Estimated by a model fitted to DFT

compound	method	remark	ideal work of separation [J/m^2]
Pnma TiB(101) on Pm-3m BaZrO3(100)	ML-estimated r2SCAN+rVV10	this method failed a lab check: work of separation	2.31
IrSi(101) (Pnma) grown on AgScO2(0001) (R-3m)	ML-estimated r2SCAN+rVV10	this method failed a lab check: work of separation	2.02
ZrGe2(001) (Cmcm) grown on TbMg(100) (Pm-3m)	ML-estimated r2SCAN+rVV10	-	2.54
Fm-3m Cu(110) on Cmmm Ta5B6(111)	ML-estimated r2SCAN+rVV10	-	3.87
ThSe(100) (Fm-3m) grown on Hf2Ge(101) (I4/mcm)	ML-estimated r2SCAN+rVV10	-	1.94
GeSe(100) (Pnma) grown on La2O3(0001) (P-3m1)	ML-estimated r2SCAN+rVV10	-	0.53
Pd(111) deposited on YB-terminated YB2(11−21) (aluminium diboride structure)	ML-estimated r2SCAN+rVV10	this method has passed no lab check, and failed one on pairs that react	4.14
Sc(0001) deposited on NaCl(110) (rock salt structure)	ML-estimated r2SCAN+rVV10	this method failed a lab check: a work of adhesion's change between two substrates	0.88